Machine-learning estimates, not calculations

Within ML-hybrid DFT (HSE06), the Pt_C-C_i associate in 4H-carborundum is found to have a complex binding energy (E_F at midgap, positive if bound) of 2.58 eV.